* amorphous Sb48La36Ti16 oxide: ML-r2SCAN (remark: a learned potential made the glass) formation energy -2.64 eV per atom
* non-crystalline Te43La30Ga14Se13: ML-r2SCAN+rVV10 (remark: a learned potential made the glass) dens. 5.84 g cm⁻³
* AsGd4O12RhSb (P-1): ML-r2SCAN (remark: without LO-TO splitting) top zone-centre optical mode 734 cm⁻¹
* amorphous Si66P21Fe13 oxide: ML-r2SCAN+rVV10 (remark: a learned potential made the glass) dens. 2.50 g cm⁻³